{"compound": "a-(ZnO)0.509(In2O3)0.183(WO3)0.225(SnO2)0.083", "method": "ML-r2SCAN with HSE06's shift", "remark": "a learned potential made the glass; this method failed a lab check", "predicted Tauc gap [eV]": 3.29}
{"compound": "orthorhombic Fe7AgRu4O23", "space_group": "Pmmm, No. 47", "method": "ML-r2SCAN meta-GGA", "bulk modulus [GPa]": 200}
{"compound": "a-As14Se86 (at.%)", "method": "ML-r2SCAN+rVV10", "remark": "a learned potential made the glass", "density [g/cm³]": 4.26}
{"compound": "tetragonal Lu6Ir2C", "space_group": "P4/mmm, No. 123", "method": "ML-r2SCAN+rVV10", "predicted band gap [eV]": 0.00}